# Approximate values from a learned model

Task: estimate the ML-r²SCAN result for the CaZr5N6 (20-3) surface (No. 12).
Answer: r2SCAN E_ad(CO) -1.10 eV

Q: What does ML-BEEF-vdW, on RPBE's structures give for the SrPdZn2 (101) surface (No. 129)?
A: The energy of adsorption E_ad of oxygen at the BEEF-vdW level is -1.36 eV.

Q: What does an ML model of the study of adsorption in HSE06 (starting from r2SCAN's structures) give for the Nb3AlN2 (10-10) surface (No. 194)?
A: The hybrid-DFT (HSE06) adsorption energy for *H is -0.70 eV.

Task: estimate the ML-RPBE result for the Pd4MnSb3 (101) surface (No. 44).
Answer: RPBE E_ad(OH) 0.09 eV

Q: What does an ML model of the study of adsorption in HSE06 (starting from r2SCAN's structures) give for the Pr2CuO4 (001) surface (No. 18)?
A: The E_ads of OH (HSE06) is 0.76 eV.

Task: estimate the ML-r²SCAN result for the (111) surface of Sc2OsSn (P4/mmm).
Answer: r²SCAN ΔE_ads(H) -1.12 eV

Task: estimate the ML-r²SCAN result for the ScBeHf14C8Th8 (010) surface (No. 6).
Answer: r²SCAN ΔE_ads(H) -1.21 eV

Task: estimate the ML-r²SCAN result for the Hf2TlN (10-10) surface (No. 194).
Answer: r2SCAN E_ad(OH) -1.97 eV

Q: What does an ML model of the study of adsorption in HSE06 (starting from r2SCAN+rVV10's structures) give for the Rb5CuO2S (110) surface (No. 123)?
A: The hybrid-DFT (HSE06) adsorption energy for *O is 1.46 eV.

Q: What does ML-RPBE give for the (023) surface of InNiTe2Se2 (Pbcn)?
A: The C adsorption energy (RPBE) is 4.07 eV.

Q: What does ML-RPBE give for the (221) surface of Zn4YPd2 (P42/mnm)?
A: The H adsorption energy (RPBE) is -0.13 eV.

Task: estimate the ML-r²SCAN result for the AgCu5 (20-1) surface (No. 8).
Answer: r2SCAN E_ad(OOH) 3.33 eV